Surrogate-model predictions

KYS₂(101̄4) covered by SrTl(110) by surrogate r2SCAN+rVV10 (remark: this method failed a lab check: work of separation) => work of separation 0.67 J/m²
LuS(100) covered by FeSn(0001) by surrogate r2SCAN+rVV10 => work of separation 1.85 J/m²
PrCd(110) covered by LaRh(010) by surrogate r2SCAN+rVV10 => work of separation 1.53 J/m²
RbGeI₃(110) covered by HgCdTe₂(100) [zincblende (110)] by surrogate r2SCAN+rVV10 => work of separation 0.25 J/m²
Pt₂B(101̄0) covered by TaN(101̄0) [P6̄2m] by surrogate r2SCAN+rVV10 => work of separation 4.29 J/m²
Ba₃MgNb₂O₉(0001) covered by ScPd₃(111) by surrogate r2SCAN+rVV10 (remark: this method failed a lab check: work of separation) => work of separation 1.86 J/m²
I4/mcm Ta2B(101) on Cmcm Sr2Ta2O7(010) by surrogate r2SCAN+rVV10 (remark: this method failed a lab check: work of separation) => work of separation 2.21 J/m²
Be(0001) on N-ended TaN(0001) (tungsten carbide structure) by surrogate r2SCAN+rVV10 (remark: this method has passed no lab check, and failed one on pairs that react) => work of separation 4.31 J/m²
Pmn21 WTe2(001) on R-3m KDyS2(10-14) by surrogate r2SCAN+rVV10 (remark: this method failed a lab check: work of separation) => work of separation 0.28 J/m²
Sr₂B₂O₅(101) covered by ScB₂(112̄0) by surrogate r2SCAN+rVV10 (remark: this method failed a lab check: work of separation) => work of separation 1.42 J/m²
Mo₃B₂(100) covered by NiSb₂(101) by surrogate r2SCAN+rVV10 => work of separation 3.09 J/m²
LiCoO₂(0001) covered by YSi(001) by surrogate r2SCAN+rVV10 (remark: this method failed a lab check: work of separation) => work of separation 1.06 J/m²